Neural-network predictions for possibly hypothetical materials (not first-principles results)

melt-quenched amorphous Nb2O5–ZnO (90.5 mol% Nb2O5, 9.5 mol% ZnO) | ML-r2SCAN+rVV10 (remark: a learned potential made the glass) | Young's modulus of elasticity 65 GPa
BiTl3F6 in P2_1/c, monoclinic | ML-DFT (r2SCAN) | hole mass 1.46 m₀
BL GaSiS | ML-r2SCAN+rVV10 (remark: this method failed a lab check) | ideal work of separation 0.248 J/m2
Fr2MoOF5 in I4mm, at 300 K | ML-r2SCAN+U | isotopically pure lattice thermal conductivity 0.69 W m⁻¹ K⁻¹
Pnma SnS(100) on R-3 Y6WO12(11-20) | ML-r2SCAN+rVV10 (remark: this method failed a lab check) | work of separation W_sep 0.85 J/m2
Sc2Se3 in Fddd, interstitial H | an ML model of the study of a defect (r2SCAN, against HSE06's band edges) (remark: further charges may be stable) | defect formation energy for a midgap Fermi level, minimized over the allowed atomic chemical potentials 1.41 eV
KHF2 in I4/mcm, Na on K's site, in the growth that favours it most | ML-r2SCAN with HSE06 band edges (remark: further charges may be stable) | midgap formation energy 0.23 eV
BaAg5 (0001) on tetragonal HfO2 (100), lattice match 4 | ML-r2SCAN+rVV10 with HSE06 band edges (remark: this method failed a lab check) | n-type SBH 2.16 eV
MoSnSrO6 (0001) surface in P312, trigonal, from the bulk band edges | ML-DFT (r2SCAN) | ionization potential 5.15 eV
NiAl (110) in contact with SnO (001) | ML-r2SCAN+rVV10 (remark: this method failed a lab check) | work of separation W_sep 1.02 J/m2
TaSbC2 in R-3m, rhombohedral, neutral C-site vacancy, in the carbon-rich limit | ML-DFT (r2SCAN) | defect formation enthalpy ΔHf -0.08 eV
FeInNb2O8 in I-4m2, tetragonal | ML-DFT (r2SCAN) | conduction-band effective mass 5.6 m₀
melt-quenched amorphous Al2O3–P2O5 (73 mol% Al2O3, 27 mol% P2O5) | ML-r2SCAN+rVV10 (remark: a learned potential made the glass) | Young's modulus of elasticity 109 GPa
BL Ta2Te3 | ML-r2SCAN+rVV10 (remark: this method failed a lab check) | ideal work of separation 0.352 J/m2
Hf2Pd on 4H-SiC(000-1) | ML-r2SCAN with HSE06 band edges (remark: this method failed a lab check) | n-type SBH 1.00 eV
Au4Ho8Mg in R-3c, rhombohedral | ML-DFT (r2SCAN) | plasma energy ħω_p 1.86 eV